Estimates, from a fitted model

# ML-estimated enthalpy of formation ΔH_f [eV per atom]; ML-estimated Debye temperature [kelvin]; ML-estimated thermal conductivity [W/m·K]; ML-estimated highest Γ-point phonon frequency [cm⁻¹]; ML-estimated Young modulus [GPa]
Cs2LiLuI6 | -1.69 120 0.44 184 18.3
VAl2 | -0.24 600 14 395 199
Ba4W | 0.18 99 2.0 132 16.3
KRh2 | 0.11 240 22 245 92
Co0.8Cr0.2As2.92 | -0.23 390 4.3 336 190
HPO2 | -1.64 280 4.0 2417 22.6
In2Ni | -0.20 270 100 191 104
RbInCr4S8 | -0.98 300 2.1 407 86
Br4MoO | -0.88 140 1.1 767 19.6
MgGe [Cmcm] | -0.20 350 16 265 75
Ni3Sb2I6Cl10 | -0.65 140 0.76 345 19.1
Ca4As2SI6 | -1.48 170 0.55 323 29.9
CdMn3O4 | -1.82 430 4.9 404 135
NiAl2 | -0.47 490 90 328 145
Be3ClF5 | -3.24 400 4.5 982 43.2
orthorhombic Fe11In [Immm, #71] | 0.03 380 23 310 182